ML-r2SCAN predicts that Ba4NTe (space group C2/c) has a rms Fermi velocity of 2.15 ×10⁵ m/s. ML-r2SCAN predicts that trigonal LaZn₂Co₆As₅ (space group P321) has a rms Fermi velocity of 1.90 ×10⁵ m/s. ML-r2SCAN+rVV10 gives La3Nb2Se4O (space group P4/nmm) a rms Fermi velocity of 4.62 ×10⁵ m/s. ML-r2SCAN predicts that orthorhombic CuInTiS₄ (space group Imma) has a rms Fermi velocity of 1.96 ×10⁵ m/s. ML-r2SCAN gives LaMgPd (space group P-62m) a rms Fermi velocity of 3.49 ×10⁵ m/s. ML-r2SCAN gives trigonal VTaCo (space group P3m1) a rms Fermi velocity of 2.57 ×10⁵ m/s. ML-r2SCAN predicts that hexagonal Y₈Si₁₁ (space group P-6m2) has a rms Fermi velocity of 3.94 ×10⁵ m/s. ML-r2SCAN+rVV10 gives Y2Ru3Ge5 (space group Ibam) a rms Fermi velocity of 3.35 ×10⁵ m/s. ML-r2SCAN predicts that orthorhombic Mn₁₄Fe₆Ge₁₅C₂ (space group Aea2) has a rms Fermi velocity of 2.35 ×10⁵ m/s. ML-r2SCAN predicts that Pd5Te4In (space group P4/mmm) has a rms Fermi velocity of 6.23 ×10⁵ m/s. ML-r2SCAN gives OAu4Zn (space group Cmcm) a rms Fermi velocity of 7.60 ×10⁵ m/s. ML-r2SCAN gives orthorhombic ordered Si₀.₂₅Ge₀.₇₅NiRh₆ (space group Cmme) a rms Fermi velocity of 2.36 ×10⁵ m/s. ML-r2SCAN predicts that monoclinic VNi₂Rh₆ (space group C2/m) has a rms Fermi velocity of 2.78 ×10⁵ m/s. ML-r2SCAN gives CaPt3Al9 (space group C2/m) a rms Fermi velocity of 6.66 ×10⁵ m/s. ML-r2SCAN gives rhombohedral HfZnFe₈Ni₅Ru₅ (space group R3m) a rms Fermi velocity of 2.59 ×10⁵ m/s. ML-r2SCAN predicts that rhombohedral HfFe₃ (space group R-3) has a rms Fermi velocity of 3.12 ×10⁵ m/s.